Estimated by a model fitted to DFT

compound; symmetry; case; functional; result
β-Si3N4; -; complex of Li on the Si site and O on the N site; estimated HSE06; binding energy (attraction positive) for Li_Si(-1) + O_N(+1) → Li_Si–O_N(0) 2.21 eV
CuAu-I ordered InGaAs2; P-4m2; Nb atom occupying a Ga site paired with Sc in place of one Ga atom, an ordered alloy; ML-predicted HSE06; binding energy (positive if they attract) (Nb_Ga(+2) + Sc_Ga(0) → Nb_Ga–Sc_Ga(+2)) 0.04 eV
bulk 2H-WSe2; -; nearest-neighbour pair of one Al atom in place of a host W atom and the Cl-on-Se substitution; ML-predicted HSE06; energy gain upon Al_W(-3) + Cl_Se(+1) → Al_W–Cl_Se(-2) 1.87 eV
zinc-blende InP; -; vacancy on the In site beside Te in place of one P atom; ML-estimated HSE06; binding energy for all-neutral constituents 1.89 eV
wurtzite AlN; P63mc; W_Al-Y_Al complex; ML-predicted HSE06; binding energy of the pair in charge state -1 0.4 eV
sinoite (Si2N2O); -; P_Si-Fe_i complex; surrogate HSE06; binding energy (attraction positive) for P_Si(-2) + Fe_i(0) → P_Si–Fe_i(-2) 2.06 eV
rutile SnO2; P42/mnm; Fe_Sn substitution paired with interstitial Li; surrogate HSE06; reaction energy gain for Fe_Sn(0) + Li_i(+1) → Fe_Sn–Li_i(+1) 0.17 eV
polar orthorhombic HfO2; -; vacant Hf site beside Al substituting for Hf; surrogate HSE06; association energy for Al_Hf(-1) + v_Hf(0) → Al_Hf–v_Hf(-1) 0.91 eV
Hf0.5Zr0.5O2 in hafnia's polar orthorhombic form, with Hf and Zr in alternate (001) planes; -; P on Hf's site next to Ti on Hf's site; ML-HSE06; complex binding energy, P_Hf(-3) + Ti_Hf(-1) → P_Hf–Ti_Hf(-4) -0.03 eV
bulk 2H-WS2; -; Ag on W's site next to Te on S's site; ML-HSE06; binding energy (attraction positive) for Ag_W(-1) + Te_S(0) → Ag_W–Te_S(-1) 0.41 eV
bixbyite In2O3; Ia-3; 1NN complex of Cl substituting for O with an interstitial Ni atom; estimated HSE06; binding energy, neutral complex from neutral partners 0.06 eV
4H-SiC; -; Al_Si-Al_Si complex; estimated HSE06; complex binding energy with E_F at the valence band's top 0.23 eV
zinc-blende AlAs; -; Mo on Al's site next to Si on Al's site; ML-predicted HSE06; binding energy (Fermi level at mid-gap) -0.04 eV
crystalline InGaZnO4, with Ga and Zn ordered in rows; -; As on Zn's site next to W on Zn's site; ML-predicted HSE06; stabilization energy of the pair in As_Zn(+1) + W_Zn(+2) → As_Zn–W_Zn(+3) -0.4 eV
bixbyite Y2O3; -; interstitial vanadium paired with interstitial nitrogen; ML-estimated hybrid DFT (HSE06); binding energy E_b for N_i (q = -1) + vanadium_i (q = +1) ⇌ (N_i–vanadium_i) (q = 0) (energy released on pairing) 1.79 eV
c-BN; -; Ge replacing a B atom paired with I on the N site; ML-HSE06; equilibrium binding energy at mid-gap -2.14 eV